ML-r2SCAN with HSE06 band edges predicts that a vacant technetium site in La2TcO5 (I4/m, tetragonal) (remark: further charges may be stable) has an E(0/−) - E_VBM of 1.22 eV. ML-r2SCAN with HSE06 band edges gives V on Hf's site in HfOS (P213) (remark: further charges may be stable) an E(0/−) - E_VBM of 1.32 eV. ML-r2SCAN+rVV10 with HSE06 band edges predicts that As vacancy in RbGe3As3 (Pnma) (remark: further charges may be stable) has an E(0/−) - E_VBM of 0.48 eV. ML-r2SCAN with HSE06 band edges gives magnesium-site lithium in ordered Mg0.5Cd0.5S (P-4m2, tetragonal) (remark: further charges may be stable) an E(0/−) - E_VBM of 0.78 eV. ML-DD-RSH-CAM gives antisite sulfur on the selenium sublattice in ordered SrSe0.8S0.2 (I4/mmm, tetragonal) (remark: further charges may be stable) an E(0/−) - E_VBM of 3.87 eV. ML-r2SCAN+rVV10 with HSE06 band edges gives Bi vacancy in Y3Au3Bi4 (I-43d) (remark: further charges may be stable) an E(0/−) - E_VBM of 0.58 eV. ML-DD-RSH-CAM gives aluminum-site magnesium in ordered AgAlSe1.5S0.5 (C2, monoclinic) (remark: further charges may be stable) an E(0/−) - E_VBM of 0.36 eV. ML-DFT-HSE06 gives oxygen-site carbon in schafarzikite-type zinc antimonite (remark: further charges may be stable) an E(0/−) - E_VBM of 1.99 eV. ML-DD-RSH-CAM predicts that a vacant nitrogen site in sinoite (disilicon dinitride oxide) (remark: further charges may be stable) has an E(0/−) - E_VBM of 4.81 eV. ML-r2SCAN with HSE06 band edges predicts that niobium-site titanium in CuNbS3 (Pnma, orthorhombic) (remark: further charges may be stable) has an E(0/−) - E_VBM of 0.06 eV. ML-r2SCAN with HSE06 band edges predicts that Rb vacancy in RbNb3O8 (Cmcm) (remark: further charges may be stable) has an E(0/−) - E_VBM of 0.99 eV. ML-r2SCAN with HSE06 band edges gives beryllium-site vanadium in ordered BeTe0.5Se0.5 (I-42d, tetragonal) (remark: further charges may be stable) an E(0/−) - E_VBM of 2.79 eV. ML-DD-RSH-CAM predicts that a vacant antimony site in CdTiSbAs (Cc, monoclinic) (remark: further charges may be stable) has an E(0/−) - E_VBM of 0.52 eV. ML-DD-RSH-CAM predicts that tellurium-site antimony in BeTe2 (I4122, tetragonal) (remark: further charges may be stable) has an E(0/−) - E_VBM of 0.22 eV. ML-DD-RSH-CAM gives antisite nitrogen on the chlorine sublattice in magnesium nitride chloride (Mg2NCl) (I41/amd, tetragonal) (remark: further charges may be stable) an E(0/−) - E_VBM of 1.72 eV. ML-r2SCAN with HSE06 band edges gives carbon-site boron in C12H10O2 (P21/c, monoclinic) (remark: further charges may be stable) an E(0/−) - E_VBM of 2.01 eV. ML-DFT-HSE06 predicts that zinc-site lanthanum in MgZn2Te3 (Cc, monoclinic) (remark: further charges may be stable) has an E(0/−) - E_VBM of 2.36 eV. ML-r2SCAN+rVV10 with HSE06 band edges gives phosphorus-site carbon in ordered AcSb0.5P0.5 (P63/mmc, hexagonal) (remark: further charges may be stable) an E(0/−) - E_VBM of 0.12 eV. ML-DFT-HSE06 gives interstitial hydrogen in copper(I) aluminate (CuAlO2) (P63/mmc, hexagonal) (remark: further charges may be stable) an E(0/−) - E_VBM of 2.38 eV. ML-r2SCAN+rVV10 with HSE06 band edges predicts that selenium-site nitrogen in ordered GeSe0.875S0.125 (P-1, triclinic) (remark: further charges may be stable) has an E(0/−) - E_VBM of 0.12 eV. ML-DFT-HSE06 gives S on F's site in MgF2 (Pbcn) (remark: further charges may be stable) an E(0/−) - E_VBM of 5.75 eV. ML-DFT-HSE06 predicts that oxygen-site chlorine in Bi(HSeO3)(SeO3) (Cc, monoclinic) (remark: further charges may be stable) has an E(0/−) - E_VBM of 2.60 eV. ML-r2SCAN+rVV10 with HSE06 band edges predicts that Cd on Y's site in BaYCdSe3 (Cmcm) (remark: further charges may be stable) has an E(0/−) - E_VBM of 0.35 eV. ML-DD-RSH-CAM predicts that oxygen-site carbon in rock-salt magnesium monoxide (remark: further charges may be stable) has an E(0/−) - E_VBM of 5.24 eV.